1. NiAg3PtRh4 in P2/m: ML-DFT-r2SCAN reflectance (450 nm) 66.3 %
2. Hf4Fe2AsP in Pm: ML-DFT-r2SCAN reflectance (450 nm) 45.4 %
3. Ca2Ag3CuPt4 in P-4m2: ML-DFT-r2SCAN reflectance (450 nm) 50.4 %
4. In3NiZr2 in P4/mmm: ML-DFT-r2SCAN reflectance (450 nm) 48.6 %
5. BaGaAl in P-6m2: ML-DFT-r2SCAN reflectance (450 nm) 38.7 %
6. Y2Ni2Fe in Immm: ML-DFT-r2SCAN reflectance (450 nm) 54.2 %
7. ZnSi3Sb4 in R3m: ML-r²SCAN+rVV10 reflectance (450 nm) 42.6 %
8. CdTiMo2C3 in Cm: ML-DFT-r2SCAN reflectance (450 nm) 45.1 %